Estimates for ideal, clean interfaces

Pm-3m AuZn(100) on Pm-3m SrHg(110) | estimated r2SCAN+rVV10 | work of separation 2.04 J/m²
LiGa(111)/cubic TaN(100) interface | estimated r2SCAN+rVV10 | work of separation 1.44 J/m²
Ni₃Sn₄(100)/CaSe(100) interface | estimated r2SCAN+rVV10 (remark: this method failed a lab check: work of separation) | work of separation 1.21 J/m²
Cmcm CaTi2O4(001) on Pbcn V2C(111) | estimated r2SCAN+rVV10 | work of separation 2.85 J/m²
PtS(101)/Sr₃SiO(001) interface | estimated r2SCAN+rVV10 | work of separation 1.87 J/m²
AlNbO₄(110)/TiO₂(101) (I4₁/amd) interface | estimated r2SCAN+rVV10 | work of separation 0.95 J/m²
Ta₅B₆(010)/SrSn(001) interface | estimated r2SCAN+rVV10 | work of separation 2.15 J/m²
HgIn(01-12)/V₆Si₅(010) interface | estimated r2SCAN+rVV10 | work of separation 2.03 J/m²